A fitted model's guesses (not first-principles results).

ML-r²SCAN+rVV10 gives the CaF2 (111)/ZrOS (110) interface (remark: this method failed a lab check) an interfacial work of separation of 1.0 J m-2. ML-r²SCAN+rVV10 gives the YMg (100)/AlSb (110) interface (remark: this method failed a lab check) an interfacial work of separation of 2.0 J m-2. ML-r²SCAN+rVV10 predicts that the cubic CuI (110)/Co2MnSi (110) interface (remark: this method failed a lab check) has an interfacial work of separation of 1.5 J m-2. ML-r²SCAN+rVV10 predicts that I4/mcm Ni2B(110) on Pm-3m PrMg(111), fit 3 (remark: this method failed a lab check) has an interfacial work of separation of 3.9 J m-2. ML-r²SCAN+rVV10 gives the SrMg (110)/Ni2Si (100) interface (remark: this method failed a lab check) an interfacial work of separation of 2.6 J m-2. ML-r²SCAN+rVV10 gives the YPt2 (110)/Ta2O5 (100) interface (remark: this method failed a lab check) an interfacial work of separation of 1.9 J m-2. ML-r²SCAN+rVV10 gives Pm-3m SrTiO3(100) on I4/mmm Hf3Te2(001) (remark: this method failed a lab check) an interfacial work of separation of 0.5 J m-2. ML-r²SCAN+rVV10 gives the Al4C3 (0001)/Pr2O2Se (0001) interface (remark: this method failed a lab check) an interfacial work of separation of 1.1 J m-2. ML-r²SCAN+rVV10 gives Pn-3m Ag2O(100) on Imma MgB7(001) (remark: this method failed a lab check) an interfacial work of separation of 3.9 J m-2. ML-r²SCAN+rVV10 gives the NaCl (100)/RbTbS2 (10-14) interface (remark: this method failed a lab check) an interfacial work of separation of 0.5 J m-2. ML-r²SCAN+rVV10 gives the VRh3 (111)/SnO (001) interface (remark: this method failed a lab check) an interfacial work of separation of 2.0 J m-2. ML-r²SCAN+rVV10 gives the AcH2 (111)/SnO2 (100) interface (remark: this method failed a lab check) an interfacial work of separation of 2.8 J m-2. ML-r²SCAN+rVV10 predicts that the PdSb2 (111)/TaW2 (111) (Fd-3m) interface (remark: this method failed a lab check) has an interfacial work of separation of 4.0 J m-2. ML-r²SCAN+rVV10 gives the GdScO3 (001)/Li2S (110) interface (remark: this method failed a lab check) an interfacial work of separation of 1.5 J m-2. ML-r²SCAN+rVV10 predicts that the FeNi (001)/SrTiO3 (100) interface, coincidence cell 2 (remark: this method failed a lab check) has an interfacial work of separation of 2.4 J m-2. ML-r²SCAN+rVV10 gives I4/mcm Hf2Si(001) on R-3 BaSnF6(11-20) (remark: this method failed a lab check) an interfacial work of separation of 3.5 J m-2. ML-r²SCAN+rVV10 predicts that the SiTe2 (0001)/Sn2S3 (001) interface (remark: this method failed a lab check) has an interfacial work of separation of 0.2 J m-2. ML-r²SCAN+rVV10 predicts that the CrGeTe3 (0001)/Pb2ZrTiO6 (100) [perovskite (110)] interface (remark: this method failed a lab check) has an interfacial work of separation of 0.4 J m-2. ML-r²SCAN+rVV10 predicts that the cubic ZnS (110)/InGaP2 (100) [zincblende (110)] interface (remark: this method failed a lab check) has an interfacial work of separation of 1.3 J m-2. ML-r²SCAN+rVV10 predicts that the V3Sn (100)/Cu3TaSe4 (110) interface (remark: this method failed a lab check) has an interfacial work of separation of 2.0 J m-2. ML-r²SCAN+rVV10 gives the CuAu3 (110)/CdTe (110) interface (remark: this method failed a lab check) an interfacial work of separation of 1.2 J m-2. ML-r²SCAN+rVV10 gives C2/m CuAl(001) on P-3m1 ZrS2(0001) (remark: this method failed a lab check) an interfacial work of separation of 1.0 J m-2. ML-r²SCAN+rVV10 gives the Nb (110)/VB (010) interface (remark: this method failed a lab check) an interfacial work of separation of 4.9 J m-2. ML-r²SCAN+rVV10 predicts that the tetragonal GeO2 (100)/SmRh (100) interface (remark: this method failed a lab check) has an interfacial work of separation of 3.3 J m-2. ML-r²SCAN+rVV10 predicts that the Ni (110)/La2Zr2O7 (110) interface (remark: this method failed a lab check) has an interfacial work of separation of 1.3 J m-2. ML-r²SCAN+rVV10 predicts that the Si (100)/TmOI (001) interface (remark: this method failed a lab check) has an interfacial work of separation of 0.2 J m-2. ML-r²SCAN+rVV10 gives the RbF (100)/SrSi6N8 (110) interface, coincidence cell 2 (remark: this method failed a lab check) an interfacial work of separation of 1.1 J m-2. ML-r²SCAN+rVV10 predicts that the cubic ZnS (110)/CuSe2 (010) interface, coincidence cell 2 (remark: this method failed a lab check) has an interfacial work of separation of 0.4 J m-2. ML-r²SCAN+rVV10 gives the Co2FeAl (110)/BaSrTi2O6 (100) [perovskite (110)] interface (remark: this method failed a lab check) an interfacial work of separation of 1.4 J m-2. ML-r²SCAN+rVV10 predicts that P63/mmc Pr(0001) on P63/mmc CuScO2(11-20) (remark: this method failed a lab check) has an interfacial work of separation of 2.0 J m-2. ML-r²SCAN+rVV10 gives P21/c HfO2(10-1) on P21/c Ba3As14(010) (remark: this method failed a lab check) an interfacial work of separation of 0.7 J m-2. ML-r²SCAN+rVV10 predicts that I-42d AgAlTe2(101) on Ia-3 Sc2O3(100), fit 2 (remark: this method failed a lab check) has an interfacial work of separation of 1.1 J m-2.